Note: every value here is a machine-learned estimate of the named method's result; none was calculated or measured. Some random noise has been added.

For P at a site normally held by Te and interstitial Li side by side in CdTe (F-43m), the ML-HSE06 binding energy (cost of moving the two defects far apart, all species neutral) is 1.7 eV.
With exchange and correlation described by ML-r2SCAN, the relaxed work of separation for the Bi(0001)/NiSi2(110) (fluorite structure) junction incorporating 6.5 atoms/nm² of P (remark: not checked against measurements) is 0.3 J/m2.
Based on ML-r2SCAN+rVV10, the work of separation (relaxed, with the impurity staying on whichever surface gives the lower energy) for the Ir(111)/rock salt-type VN(001) boundary decorated with 11.9 F atoms per square nanometre (remark: this method has passed no lab check, and failed one on pairs that react) is estimated at 0.82 J/m².
Property: pairwise binding energy; system: the first-neighbour pair formed by an extra vanadium atom between lattice sites and the Mn_i defect in orthorhombic Si2N2O (remark: all defects neutral); ML-HSE06 value: 3.7 eV.
